None of the values below was calculated or measured; each is a machine-learned estimate of what the named method would yield. Some random noise has been added.

For a system consisting of Zr_Si-Pd_Si in Si, the ML-estimated HSE06 complex binding energy (isolated defects minus complex) for neutral defects is 2.1 eV.
For Li at an interstitial site bound to a single Se4V defect in silicon, the capture energy (drop in energy on adding one neutral interstitial to the neutral cluster) expected from ML-estimated HSE06 is about 0.9 eV.
Q: What is the ML-estimated HSE06 complex binding energy for neutral pair from neutral constituents (positive means attraction) for the C–Zn complex (C_i–Zn_Ge) in zinc-blende SiGe (modeled as an ordered alloy)? A: about 1.8 eV.
We report the ML-estimated HSE06 stepwise interstitial binding energy for Na at an interstitial site added to the PV complex in diamond-cubic Ge (Fd-3m) (remark: all defects neutral) as 1.4 eV.
Applied to a substitutional Be impurity neighboring a Si vacancy (BeSi–VSi) in diamond cubic silicon, ML-estimated HSE06 gives the binding energy (positive if they attract) (between neutral defects) as 1.34 eV.
In the case of a dopant-vacancy complex of composition S4V in diamond cubic Si (Fd-3m) with an interstitial Hf atom attached, the capture energy (drop in energy on adding one neutral interstitial to the neutral cluster) from ML-estimated HSE06 is 1.9 eV.
The predicted sequential binding energy (energy with which the preformed neutral cluster holds one further neutral interstitial) for a dopant-vacancy complex of composition SeV in Ge (germanium) with an interstitial Ag atom attached, using ML-estimated HSE06, is 3.3 eV.
